| Compound | Symmetry | Case | Functional | Remark | Result |
|---|---|---|---|---|---|
| cubic CsPbBr$_3$ (110)/cubic CdS (110) heterojunction | - | - | ML-r²SCAN+rVV10 with HSE06 band edges | - | VBO (film relative to the substrate) 1.1 eV |
| VWAl$_4$ | F$\bar{4}$3m, No. 216 | - | ML-r2SCAN | - | plasma energy ħω_p 2.9 eV |
| TiMn$_3$SnPb$_3$O$_{12}$ | C2/c, No. 15 | - | ML-r²SCAN+U | - | estimated electronic band gap 0.5 eV |
| Be2PoGe4O12 | P21/c | carriers: electrons | ML-HSE06 with spin-orbit coupling where it matters, over all directions | - | effective mass of electrons 1.1 mₑ |
| Hf2Ti3W4Se18 | P21 | C on Se's site | ML-r²SCAN+rVV10 with HSE06 band edges | further charges may be stable | transition level ε(0/-) measured from the VBM 0.4 eV |
| body-centered cubic molybdenum | - | isolated Pd impurity | ML-r2SCAN | - | solution energy relative to the elemental solute 1.0 eV |
| Cu$_5$Mg$_4$Te$_3$O$_{18}$ | C2/c, No. 15 | (310) surface plane | ML-r2SCAN | - | ionisation energy 5.9 eV |
| LaMg3Al8 | P3m1 | - | ML-r2SCAN | - | compression modulus 69 GPa |